- CoAl (110)/Zr-terminated ZrB2 (0001) (aluminium diboride type): ML-r²SCAN+rVV10 (remark: this method failed a lab check) ideal work of separation 4.47 J/m^2
- La(111) on LiAlO2(100) (γ-LiAlO2 structure): ML-r²SCAN+rVV10 (remark: this method failed a lab check) ideal work of separation 0.80 J/m^2
- Ag3As2 (space group R-3m): ML-r²SCAN+rVV10 bulk elastic modulus 83 GPa
- ordered Hf0.5Ti0.5F3 (space group Fm-3m): ML-r²SCAN+U effective mass of electrons 2.39 m0
- Al3Sc (111)/Sn-terminated SrSnO3 (010) (orthorhombic perovskite type): ML-r²SCAN+rVV10 with HSE06 band edges n-SBH 0.18 eV
- a-As56S44: ML-r2SCAN (remark: a learned potential made the glass) ε(0) 10.2
- amorphous SiO2/HfO2 interface modified by an oxide layer of 75 at.% La and 25 at.% Sc on a cation basis: ML-r2SCAN (remark: a learned potential made the glass; this method failed a lab check; the HfO2 is largely crystalline) threshold-voltage change (ΔVTH) -0.540 V
- HfIr3 (110) deposited on BaAgP (10-10): ML-r²SCAN+rVV10 with HSE06 band edges (remark: this method failed a lab check) n-SBH 0.68 eV
- Co4SiH (space group C2/c): ML-r2SCAN unscreened plasma frequency 3.33 eV
- single-layer BiOBr supported on Ir (111): ML-r²SCAN+rVV10 with HSE06 band edges (remark: this method failed a lab check) n-SBH 0.02 eV
- two-layer CuSe2Cl slab: ML-r²SCAN+rVV10 (remark: this method failed a lab check) W_sep 0.284 J/m^2
- amorphous 87ZrO2·13La2O3: ML-r²SCAN+rVV10 (remark: a learned potential made the glass) mass per unit volume 5.69 g/cm^3
- Be2Zn3S5 (space group C2): ML-r2SCAN ion-clamped dielectric constant (r²SCAN) 5.26
- BaZnTe2O7 (space group Ama2), neutral barium vacancy (V_Ba), Ba-rich limit: ML-r2SCAN E_f 10.75 eV
- α-gallium(III) fluoride, (10-14) facet, from the bulk band edges: ML-r2SCAN IP 11.67 eV
- CaTiPd (space group P4/nmm): ML-r2SCAN predicted bandgap 0.00 eV
- Ca3Y2SiS4 (space group C2/m), neutral sulfur vacancy (V_S), S-rich limit: ML-r2SCAN E_f 5.00 eV
- In2AsSe3 (space group C222), (510) facet: ML-RPBE WF 4.68 eV
- GaS (space group P63/mmc), interstitial N: an ML model of the study of a defect (r²SCAN+rVV10, against HSE06's band edges) (remark: further charges may be stable) defect formation energy for a midgap Fermi level, minimized over the allowed atomic chemical potentials 2.79 eV
- La6Ti2Zn3Rh5Au3 (space group P4mm): ML-r2SCAN predicted bandgap 0.00 eV
- single-layer PbI2 supported on Hf (0001): ML-r²SCAN+rVV10 unrelaxed work of separation W_sep 2.65 J/m^2
- Fe2Co2Ni2GaGe (space group P-4m2): ML-r2SCAN formation enthalpy -0.21 eV atom⁻¹
- Be7H6BrCl (space group Pna21): ML-HSE06 predicted bandgap 3.42 eV
- Y2Al2MnS5 (space group C2/m): ML-r2SCAN (remark: without LO-TO splitting) maximum zone-center phonon frequency (no LO-TO splitting) 425 1/cm
- AlN/In0.1875Al0.625Ga0.1875N heterojunction, pseudomorphic on In0.0625Al0.9375N(0001): ML-HSE06 + SOC (remark: this method failed a lab check) CBM of In0.1875Al0.625Ga0.1875N relative to AlN -1.34 eV
- Ruddlesden–Popper Sr3Fe2O5F2: ML-r²SCAN+U effective mass of electrons 23.9 m0
- Th2PaAuAs2 (space group P-3m1), (101) surface: ML-r²SCAN+rVV10 specific surface energy 1.45 J/m^2
- CdAsP (space group C2), temperature: 300: ML-r²SCAN+rVV10 isotopically pure average lattice thermal conductivity at 300 K (r2SCAN, BTE) 4.0 W/(m K)
- Nb5In4 (space group I4/mmm): ML-r2SCAN predicted bandgap 0.00 eV
- Mg6SiO8 (space group Fm-3m), (110) facet: ML-r2SCAN specific surface energy 2.09 J/m^2
- monolayer MoSe2 on Rh(110): ML-r²SCAN+rVV10 unrelaxed work of separation W_sep 1.57 J/m^2
- BaPt3Si (space group I4mm): ML-PBEsol formation enthalpy -0.82 eV atom⁻¹